ML-r²SCAN gives Pt9CuIn2 (P4/mmm) a single-crystal elastic constant C44 of 82.2 GPa. ML-r2SCAN+rVV10 predicts that In7Ir3 intermetallic (#65) has a single-crystal elastic constant C44 of 38.1 GPa. ML-r²SCAN predicts that TiRh5Ga4 (P4/mmm) has a single-crystal elastic constant C44 of 84.4 GPa. ML-r²SCAN predicts that SrPt(AsO4)2 (P-3) has a single-crystal elastic constant C44 of 39.4 GPa. ML-r²SCAN gives SrPd12 (I4/mmm) a single-crystal elastic constant C44 of 53.2 GPa. ML-r²SCAN gives SrTa7Mn21In intermetallic (#163) a single-crystal elastic constant C44 of 75.2 GPa. ML-r²SCAN predicts that ScIrAg (Pnma) has a single-crystal elastic constant C44 of 59.0 GPa. ML-r2SCAN+rVV10 predicts that the nickel manganese selenide Ni2MnSe6 (#12) has a single-crystal elastic constant C44 of 30.0 GPa. ML-r²SCAN gives the actinium copper germanide AcCuGe (#194) a single-crystal elastic constant C44 of 47.1 GPa. ML-r²SCAN predicts that CdSnAs2 (I-42d) has a single-crystal elastic constant C44 of 35.1 GPa. ML-r2SCAN+rVV10 gives NiCl2O8 (#156) a single-crystal elastic constant C44 of 16.4 GPa. ML-r²SCAN gives Ga3Si4Ni10H3 (#26) a single-crystal elastic constant C44 of 77.0 GPa. ML-r²SCAN gives C13H9N3O5 (#4) a single-crystal elastic constant C44 of 6.5 GPa. ML-r2SCAN+rVV10 and r2SCAN predicts that ordered Zn2In0.875Ga0.125CuS4 (#4) has a single-crystal elastic constant C44 of 31.5 GPa. ML-r²SCAN gives the scandium tantalum titanium nitride Sc9TaTi2N10 (#81) a single-crystal elastic constant C44 of 148.6 GPa. ML-r²SCAN gives the hafnium nickel germanide HfNi4Ge12 (#204) a single-crystal elastic constant C44 of 26.5 GPa. ML-r²SCAN predicts that the scandium tantalum carbide Sc2TaC2 (#15) has a single-crystal elastic constant C44 of 106.5 GPa. ML-r²SCAN gives the potassium zinc scandium oxide KZn4ScO6 (#166) a single-crystal elastic constant C44 of 31.2 GPa. ML-r²SCAN gives NbNi2Ru intermetallic (#59) a single-crystal elastic constant C44 of 86.4 GPa. ML-r²SCAN predicts that Mn5Ga intermetallic (#123) has a single-crystal elastic constant C44 of 82.8 GPa. ML-r²SCAN predicts that SnS5P (#123) has a single-crystal elastic constant C44 of 8.1 GPa. ML-r²SCAN predicts that the lutetium bismuth tin oxide LuBiSn2O7 (#74) has a single-crystal elastic constant C44 of 92.5 GPa. ML-r2SCAN+U predicts that the lanthanum cobalt rhodium oxide La2CoRhO6 (#14) has a single-crystal elastic constant C44 of 76.1 GPa. ML-r²SCAN gives ordered Mg2Si0.5Ge0.5 (#123) a single-crystal elastic constant C44 of 47.6 GPa. ML-r²SCAN gives the barium actinium vanadium oxide Ba2AcVO6 (#54) a single-crystal elastic constant C44 of 32.1 GPa. ML-r²SCAN gives Ta2SiSnMo (#127) a single-crystal elastic constant C44 of 87.8 GPa. ML-r²SCAN predicts that ZrCuZn4 (Cmcm) has a single-crystal elastic constant C44 of 60.9 GPa. ML-r²SCAN predicts that MnNb8SnRh6 intermetallic (#31) has a single-crystal elastic constant C44 of 64.6 GPa. ML-r²SCAN gives SrTbAgSe3 (C2/m) a single-crystal elastic constant C44 of 29.0 GPa. ML-r²SCAN gives CaAl6Hg intermetallic (#123) a single-crystal elastic constant C44 of 34.0 GPa. ML-r²SCAN gives Be3Ni2Pt4 intermetallic (#12) a single-crystal elastic constant C44 of 103.1 GPa. ML-r²SCAN gives SrCo2Al9 intermetallic (#191) a single-crystal elastic constant C44 of 75.3 GPa.